Machine-learning estimates (not first-principles results)

Zn2MnRuSb2 (space group Ibam, orthorhombic) by ML-HSE06 -> predicted band gap 0.00 eV
Zn3BeO4 (space group Pmn21, orthorhombic), Al_{Zn} by ML-HSE06 (remark: further charges may be stable) -> (+/0) charge transition level above the VBM 3.48 eV
amorphous Si80B20 oxynitride with 48% N by ML-r2SCAN+rVV10 (remark: a learned potential made the glass) -> formation energy per atom -1.88 eV/atom
melt-quenched amorphous Si0.64La0.19Al0.17O0.929N0.594 by ML-r²SCAN (remark: a learned potential made the glass) -> formation energy per atom -2.34 eV/atom
TmPd15Ti4 (space group P4/mmm, tetragonal), (115)-oriented surface by ML-RPBE -> RPBE adsorption energy of CH3 0.52 eV
Hf3Sc/amorphous SiO2 interface by ML-r²SCAN (remark: a learned potential made the glass; this method failed a lab check) -> EWF 3.52 eV
La3CuSiSe7 (space group P63, hexagonal), Mg_{La} by ML-r2SCAN+rVV10 with HSE06 band edges (remark: further charges may be stable) -> (0/-) charge transition level above the VBM 0.43 eV
MgHfN2 (space group I41/amd, tetragonal), C_{N}, in the growth that favours it most by ML-r2SCAN with HSE06 band edges (remark: further charges may be stable) -> formation energy with the Fermi level at midgap 1.80 eV
ML MoSSe (S side down)/Al (111) by ML-r2SCAN+rVV10 -> unrelaxed work of separation W_sep 0.47 J/m2
K2LaRe2C6 (space group C2/m, monoclinic) by ML-HSE06 -> predicted band gap 0.00 eV
BaW2F12 (space group P-1, triclinic) by ML-r2SCAN+rVV10 -> predicted band gap 0.98 eV
DyPt3Be2 (space group I4/mmm, tetragonal) by ML-r²SCAN -> formation energy from the elements -0.99 eV/atom
amorphous In65Sn24As11 oxide by ML-r2SCAN+rVV10 (remark: a learned potential made the glass) -> mass density ρ_m 6.56 g/cm3
melt-quenched amorphous (B2O3)0.297(SiO2)0.551(Na2O)0.152 by ML-r2SCAN+rVV10 (remark: a learned potential made the glass) -> mass density ρ_m 2.15 g/cm3
PtLu2Se4 (space group Pnma, orthorhombic) by ML-r²SCAN -> optical dielectric constant 9.3
PtCoO2 on InP (001) by ML-r2SCAN with HSE06 band edges (remark: this method failed a lab check) -> Schottky barrier to the conduction band 0.26 eV
Ba2ScUS6 (space group P21/c, monoclinic) by ML-r2SCAN+rVV10 -> effective hole mass 11.7 m_0
GaAs0.375Sb0.625/Al0.25Ga0.75As0.625Sb0.375 on GaSb(110) by ML-HSE06+SOC (remark: this method failed a lab check) -> conduction band offset (second layer relative to the first layer) 0.00 eV
Na2S (space group Fm-3m, cubic), (110)-oriented surface, from the bulk band edges by ML-HSE06 -> VBM depth below vacuum 5.41 eV
Ba2YGaS5 (space group Cmc21, orthorhombic) by ML-HSE06 -> optical dielectric constant 4.95
Ag(OH)F (space group P212121, orthorhombic) by ML-r²SCAN (remark: without LO-TO splitting) -> highest-frequency Γ mode without LO–TO splitting 2961 cm-1
I4/mmm In(101) on Im-3 CoSb3(110) by ML-r2SCAN+rVV10 with HSE06 band edges (remark: this method failed a lab check) -> Schottky barrier to the conduction band 0.65 eV
Cr (space group Im-3m), dilute Zn solute by ML-r²SCAN -> heat of solution with respect to the pure elemental solute 0.48 eV
amorphous Ga43As24Ti20In13 oxide by ML-r2SCAN with HSE06's shift (remark: a learned potential made the glass; this method failed a lab check) -> predicted Tauc optical gap 4.14 eV